| Formula | Space group | System | Method | Remark | Ec − ε(0/1-) [eV] |
|---|---|---|---|---|---|
| Be2Si2As3P | C2 | Li on the Be site (LiBe) | ML-r2SCAN with HSE06 band edges | further charges may be stable | 1.6 |